Estimates from a network trained on simulations for known or invented materials (not first-principles results):

With ML-r²SCAN with HSE06's shift, we obtain for a-GeO2–TiO2–ZrO2 (67 mol% GeO2, 21 mol% TiO2, 12 mol% ZrO2) (remark: a learned potential made the glass; this method failed a lab check) an estimated Tauc gap of 4.77 eV.
With ML-r2SCAN, we obtain for a TaSn2/CdTe(110) Schottky junction an interface energy of 0.83 J/m².
With ML-r²SCAN+U, we obtain for a (011) slab of MnO4U (space group Cmcm, #63) a surface energy of 0.66 J/m².
Calculations on amorphous As22Al9Sb49S20 with ML-r²SCAN+D3 (remark: a learned potential made the glass) yield an estimated gap without tail states of 1.21 eV.